Note: every value here is a machine-learned estimate of the named method's result; none was calculated or measured. Some random noise has been added.

In the ML-HSE06 description of interstitial vanadium next to interstitial Zn in rutile SnO2 (P42/mnm), the association energy (energy cost of separating the pair) for neutral defects is about -0.1 eV.
Within ML-HSE06, the pair binding energy (neutral defects, positive means attraction) for interstitial Cl next to interstitial F in zinc-blende GaP (F-43m) comes to 1.17 eV.
The ML-HSE06 functional places the binding energy (positive if they attract) (between neutral defects) for the vacancy–Mo complex (V_{O}–Mo_{i}) in rutile germanium dioxide at 3.2 eV.
Result for a pair made of interstitial Ag and a Br atom occupying a N lattice site in h-BN, ML-HSE06 level, pair binding energy for neutral defects (positive = bound): about 2.30 eV.
For reference, the ML-HSE06 pair binding energy for neutral defects (positive means attraction) for a complex of the Cl interstitial and the Cu interstitial (Cl_i–Cu_i) in zinc blende SiC is 1.75 eV.
Modelling the (N_i–Bi_Ga) defect complex in zinc-blende GaP (F-43m) with ML-HSE06, one finds that the E_b (> 0 is attractive) for neutral defects is about 2.17 eV.
The binding energy Eb for neutral defects (positive = bound) obtained with ML-HSE06 for a complex of Pd at an interstitial site and Sc at an interstitial site in ZnO is 1.5 eV.
Here the binding energy E$_{b}$ (neutral pair from neutral constituents, > 0 is attractive) for the (Cl$_{N}$–Co$_{i}$) defect complex in B1 N1 (F$\bar{4}$3m) is given by ML-HSE06 as about 1.5 eV.
